| Formula | Space group | Case | Method | Result |
|---|---|---|---|---|
| BaRu2O5 | P-1 | neutral Ba vacancy, Ba-rich | ML-r2SCAN | formation energy 7.02 eV |
| Y6Ga18FeRu3Rh7 | Imm2 | (100) surface | ML-r2SCAN+rVV10 | surface energy 1.70 J/m² |